Machine-learning estimates, not calculations

Task: estimate the estimated r²SCAN+rVV10 result for TaSb₂(001) [C2/m] covered by NbSe₂(0001) [P6₃/mmc].
Answer: W_sep 1.69 J m-2